Surrogate-model predictions

## m-HfO2, single B atom replacing Hf immediately neighbouring the I_O substitutional defect
ML-HSE06 results
fixed-charge binding energy for B_Hf(+1) + I_O(+5) → B_Hf–I_O(+6): 4.57 eV

## 4H-SiC in P63mc, vacant C site adjacent to Li at an interstitial site
estimated HSE06 results
defect-pair binding energy for v_C(-2) + Li_i(+1) → v_C–Li_i(-1): 2.96 eV